Neural-network predictions for materials that may not exist (not calculations):

ML-r2SCAN+rVV10 run on Mo(110) [Im-3m] deposited on BaSb2O6(10-11) [P-31m] (remark: this method failed a lab check) finished: W_sep = 2.77 J/m²
ML-r2SCAN+rVV10 run on LiCl(100) [Fm-3m] deposited on Cu(111) [Fm-3m] (remark: this method failed a lab check) finished: W_sep = 0.53 J/m²
ML-r2SCAN+rVV10 run on HfSi2(010) [Cmcm] deposited on SiC2N4(100) [Pn-3m], coincidence cell 2 (remark: this method failed a lab check) finished: W_sep = 1.78 J/m²
ML-r2SCAN+rVV10 run on W(100) [Pm-3n] deposited on V2Se9(110) [C2/c] (remark: this method failed a lab check) finished: W_sep = 3.32 J/m²
ML-r2SCAN+rVV10 run on F-43m BAs(110) on R3m BaTiO3(11-20) (remark: this method failed a lab check) finished: W_sep = 1.37 J/m²
ML-r2SCAN+rVV10 run on Ti6O(10-10) [P-31c] deposited on SrMg2Bi2(0001) [P-3m1] (remark: this method failed a lab check) finished: W_sep = 1.98 J/m²
ML-r2SCAN+rVV10 run on MgF2(110) [P4_2/mnm] deposited on CsS(101) [Immm] (remark: this method failed a lab check) finished: W_sep = 0.39 J/m²
ML-r2SCAN+rVV10 run on Ba2ZnN2(001) [I4/mmm] deposited on AlAs(110) [F-43m] (remark: this method failed a lab check) finished: W_sep = 0.53 J/m²
ML-r2SCAN+rVV10 run on TiAl(001) [P4/mmm] deposited on CuAl(11-2) [C2/m] (remark: this method failed a lab check) finished: W_sep = 3.95 J/m²
ML-r2SCAN+rVV10 run on K2SiF6(110) [Fm-3m] deposited on K2Se(110) [Fm-3m] (remark: this method failed a lab check) finished: W_sep = 0.37 J/m²
ML-r2SCAN+rVV10 run on BaAu2O4(100) [I4_1/a] deposited on WSe2(0001) [P6_3/mmc] (remark: this method failed a lab check) finished: W_sep = 0.52 J/m²
ML-r2SCAN+rVV10 run on F-43m BP(110) on Fm-3m CsF(100) (remark: this method failed a lab check) finished: W_sep = 0.20 J/m²
ML-r2SCAN+rVV10 run on P212121 Ag2SiO3(010) on C2/m In2Ge2O7(110), fit 3 (remark: this method failed a lab check) finished: W_sep = 1.39 J/m²
ML-r2SCAN+rVV10 run on RuAl(110) [Pm-3m] deposited on WSe2(0001) [P6_3/mmc] (remark: this method failed a lab check) finished: W_sep = 1.04 J/m²
ML-r2SCAN+rVV10 run on TaS2(0001) [P6_3/mmc] deposited on CdZnTe2(001) [P-4m2] [zincblende (100)] (remark: this method failed a lab check) finished: W_sep = 0.38 J/m²
ML-r2SCAN+rVV10 run on SrO(100) [Fm-3m] deposited on NaYS2(0001) [R-3m] (remark: this method failed a lab check) finished: W_sep = 0.61 J/m²